{"formula": "RhGeF6(001) surface", "sg": "P-1", "case": "from the bulk band edges", "xc": "ML-DFT (r2SCAN)", "conduction band minimum below the vacuum level [eV]": 6.58}
{"formula": "MgNiC2O5(100) surface", "sg": "P2_1/c", "case": "from the bulk band edges", "xc": "ML-hybrid DFT (HSE06)", "conduction band minimum below the vacuum level [eV]": 3.15}
{"formula": "InP(11-20) surface", "sg": "P6_3mc", "case": "from the bulk band edges", "xc": "ML-DFT (r2SCAN)", "conduction band minimum below the vacuum level [eV]": 4.21}
{"formula": "MnCa6N5(0001) surface", "sg": "P6_3/mcm", "case": "from the bulk band edges", "xc": "ML-hybrid DFT (HSE06)", "conduction band minimum below the vacuum level [eV]": 0.90}